Estimated by a model fitted to DFT

Within estimated r2SCAN+rVV10, Fm-3m Au(110) on I-4 Ni3P(100) is found to have an ideal work of separation of 2.55 J m⁻².
the BaNb$_{4}$O$_{6}$(100) (P4/mmm)/Ta(110) (Im$\bar{3}$m) interface was studied in estimated r2SCAN+rVV10, where its ideal work of separation equals 3.55 J m⁻².
Within estimated r2SCAN+rVV10, the HfC(100) (Fm$\bar{3}$m)/KI(100) (Fm$\bar{3}$m) interface (remark: this method failed a lab check: work of separation) is found to have an ideal work of separation of 0.32 J m⁻².
Pm-3m Ni3Ge(111) on I4/mmm WSi2(101) was studied in estimated r2SCAN+rVV10, where its ideal work of separation equals 3.76 J m⁻².
the K$_{2}$O(110) (Fm$\bar{3}$m)/InSb(100) (F$\bar{4}$3m) interface was studied in estimated r2SCAN+rVV10, where its ideal work of separation equals 1.07 J m⁻².
Cu$_{3}$Au(111) in contact with HfO$_{2}$(110) (polar orthorhombic hafnia structure) was studied in estimated r2SCAN+rVV10 (remark: this method failed a lab check: a work of adhesion's change between two substrates), where its ideal work of separation equals 1.32 J m⁻².
Pm-3m YPd3(111) on P-3m1 PtSe2(0001) was studied in estimated r2SCAN+rVV10, where its ideal work of separation equals 1.52 J m⁻².
Within estimated r2SCAN+rVV10, the Sc$_{3}$InN(100) (Pm$\bar{3}$m)/FeF$_{2}$(001) (P4$_{2}$/mnm) interface (remark: this method failed a lab check: work of separation) is found to have an ideal work of separation of 2.62 J m⁻².
Al(111) in contact with BN(110) (zinc blende structure) was studied in estimated r2SCAN+rVV10 (remark: this method failed its lab check), where its ideal work of separation equals 1.11 J m⁻².
Within estimated r2SCAN+rVV10, the Al(110) (Fm$\bar{3}$m)/NiSb(10$\bar{1}$0) (P6$_{3}$/mmc) interface is found to have an ideal work of separation of 1.7 J m⁻².
Within estimated r2SCAN+rVV10, the RuO$_{2}$(101) (P4$_{2}$/mnm)/Ca(111) (Fm$\bar{3}$m) interface is found to have an ideal work of separation of 3.8 J m⁻².
Within estimated r2SCAN+rVV10, the MgSe(100) (Fm$\bar{3}$m)/BaO$_{2}$(001) (I4/mmm) interface is found to have an ideal work of separation of 0.87 J m⁻².
the YSi$_{2}$(101) (I4$_{1}$/amd)/SrHg(100) (Pm$\bar{3}$m) interface was studied in estimated r2SCAN+rVV10, where its ideal work of separation equals 1.74 J m⁻².
the TaO$_{2}$(110) (P4$_{2}$/mnm)/CuAu$_{3}$(111) (Pm$\bar{3}$m) interface was studied in estimated r2SCAN+rVV10, where its ideal work of separation equals 1.2 J m⁻².
the WSi$_{2}$(110) (I4/mmm)/GaP(110) (F$\bar{4}$3m) interface was studied in estimated r2SCAN+rVV10 (remark: this method failed a lab check: work of separation), where its ideal work of separation equals 1.7 J m⁻².
the Fe$_{3}$Al(100) (Fm$\bar{3}$m)/C(0001) (P6$_{3}$/mmc) interface was studied in estimated r2SCAN+rVV10, where its ideal work of separation equals 1.23 J m⁻².
Within estimated r2SCAN+rVV10, the Ta(111) (Im$\bar{3}$m)/Mg(10$\bar{1}$0) (P6$_{3}$/mmc) interface is found to have an ideal work of separation of 2.56 J m⁻².
Within estimated r2SCAN+rVV10, the Sc$_{5}$Ge$_{3}$(10$\bar{1}$0) (P6$_{3}$/mcm)/Al$_{2}$TiO$_{5}$(010) (Cmcm) interface (remark: this method failed a lab check: work of separation) is found to have an ideal work of separation of 1.88 J m⁻².
CuZn(110) in contact with C(001) (diamond structure) was studied in estimated r2SCAN+rVV10 (remark: this method failed its lab check), where its ideal work of separation equals 2.87 J m⁻².
In(101) in contact with WO$_{2}$(111) (tugarinovite structure) was studied in estimated r2SCAN+rVV10 (remark: this method has passed no lab check, and failed one on pairs that react), where its ideal work of separation equals 1 J m⁻².
the V$_{3}$Sb(110) (Pm$\bar{3}$n)/ZrN(100) (Fm$\bar{3}$m) interface was studied in estimated r2SCAN+rVV10, where its ideal work of separation equals 3.95 J m⁻².
the V$_{2}$AlC(0001) (P6$_{3}$/mmc)/Si$_{2}$N$_{2}$O(100) (Cmc2$_{1}$) interface was studied in estimated r2SCAN+rVV10 (remark: this method failed a lab check: work of separation), where its ideal work of separation equals 3.91 J m⁻².
Within estimated r2SCAN+rVV10, the Cu$_{3}$Sn(100) (Pmmn)/V(110) (Im$\bar{3}$m) interface is found to have an ideal work of separation of 4.02 J m⁻².
I41/amd Mo2N(101) on P63/mmc Re(0001) was studied in estimated r2SCAN+rVV10, where its ideal work of separation equals 5.51 J m⁻².